Estimates, from a fitted model

ML-estimated elastic constant C33 [GPa]
Ba₀.₈Ag₀.₂ClF: 61
Rb6Cl4O: 35.2
AgYS₂: 99
Rb₃Ni₃ICl₁₂: 35.6
B2CTi2Y (I4/mmm): 314
Lu₃Ni₆Au: 225
HoNi2B2O (I4/mmm): 309
InAsS₄: 38.6